A fitted model's guesses for known or invented materials (not simulated directly)

Calculations on the (131) surface of BaLu2O4 in Cmcm with ML-r2SCAN yield a surface energy of 0.98 J/m². With ML-r²SCAN+U+rVV10, we obtain for triclinic K2Zn(SO4)2(001) surface in P-1, no. 2 a surface energy of 0.31 J/m². Calculations on triclinic Ag4Cu4In8Te15S(10-2) surface in P1, no. 1 with ML-r2SCAN yield a surface energy of 0.31 J/m². With ML-r2SCAN, we obtain for rhombohedral Zr3NbN4(01-12) surface in R-3m, no. 166 a surface energy of 2.01 J/m².